* potassium orthomolybdate (K2MoO4) (C2/m, monoclinic): ML-r2SCAN (remark: without LO-TO splitting) highest optical phonon frequency at Γ 914 cm-1
* Cr2SnSe5 (P21/m, monoclinic): ML-r²SCAN+rVV10 (remark: without LO-TO splitting) highest optical phonon frequency at Γ 290 cm-1
* C3H4KN3OS3 (P-1, triclinic): ML-r2SCAN (remark: without LO-TO splitting) highest optical phonon frequency at Γ 3594 cm-1
* YAl3GeO8 (P-6): ML-r2SCAN (remark: without LO-TO splitting) highest optical phonon frequency at Γ 866 cm-1
* TlCu(GeO3)(OH) (P63/m): ML-r²SCAN+rVV10 (remark: without LO-TO splitting) highest optical phonon frequency at Γ 3296 cm-1
* calcium tantalum gallium silicate (Ca3Ga3TaSi2O14) (P321, trigonal): ML-r2SCAN (remark: without LO-TO splitting) highest optical phonon frequency at Γ 989 cm-1
* Rb3Ba5Na2Au5O15 (P-1, triclinic): ML-r2SCAN (remark: without LO-TO splitting) highest optical phonon frequency at Γ 614 cm-1
* AcIn3GaN5 (P21, monoclinic): ML-r²SCAN+rVV10 (remark: without LO-TO splitting) highest optical phonon frequency at Γ 662 cm-1
* palladium thiophosphate (Pd3P2S8) (P-3m1, trigonal): ML-r²SCAN+rVV10 (remark: without LO-TO splitting) highest optical phonon frequency at Γ 722 cm-1
* Tl3CrCl6 (R-3c, rhombohedral): ML-r²SCAN+U+rVV10 (remark: without LO-TO splitting) highest optical phonon frequency at Γ 328 cm-1
* Mn5O8 (R-3m, rhombohedral): ML-r2SCAN (remark: without LO-TO splitting) highest optical phonon frequency at Γ 658 cm-1
* Si2C6H2O4·2H2O (C2/m, monoclinic): ML-r2SCAN (remark: without LO-TO splitting) highest optical phonon frequency at Γ 3356 cm-1
* Ba2VSe3F2 (Pnma): ML-r2SCAN (remark: without LO-TO splitting) highest optical phonon frequency at Γ 431 cm-1
* Ni4GeP (Pnma): ML-r2SCAN (remark: without LO-TO splitting) highest optical phonon frequency at Γ 410 cm-1
* BaPtAsO6 (P312, trigonal): ML-r2SCAN (remark: without LO-TO splitting) highest optical phonon frequency at Γ 687 cm-1
* Sr2CuO2I (R-3m, rhombohedral): ML-r2SCAN (remark: without LO-TO splitting) highest optical phonon frequency at Γ 645 cm-1